# ML estimates (not calculations)

We ran ML-hybrid DFT (HSE06) on NaSrBiMoO6 (Pna21) and found that its predicted band gap including spin-orbit coupling is 3.78 eV.

When Ag₃Ga₉Al₂ (Immm) is calculated with ML-DFT (r2SCAN), the hyperbolic spectral bandwidth Δ(ħω) is 0.000 eV.